Surrogate-model predictions

With ML-predicted r2SCAN+rVV10, we obtain for OsSi(110) (P2_13) on a MgV2O6(001) (C2/m) substrate a work per unit area to separate the interface into two free surfaces of 1.37 J m⁻².
Calculations on K2S3(100) (Cmc2_1) on a Ca2Si(001) (Pnma) substrate with ML-predicted r2SCAN+rVV10 yield a work per unit area to separate the interface into two free surfaces of 1.62 J m⁻².
Calculations on Pm-3m LaPd3(111) on R-3c InF3(11-20) with ML-predicted r2SCAN+rVV10 (remark: this method failed a lab check: work of separation) yield a work per unit area to separate the interface into two free surfaces of 1.64 J m⁻².
Calculations on I4/mmm In(101) on Pm-3m LaPb3(100) with ML-predicted r2SCAN+rVV10 yield a work per unit area to separate the interface into two free surfaces of 1.31 J m⁻².